Estimated by a model fitted to DFT

Formula; Theory; Remark; Work of separation [J/m²]
tetragonal Ta₃B₂(110)/orthorhombic SrSn(010) interface; ML-predicted r2SCAN+rVV10; -; 1.9
P6/mmm YGa2(10-11) on Pnma BaCu2Se2(100); ML-predicted r2SCAN+rVV10; this method failed a lab check: work of separation; 2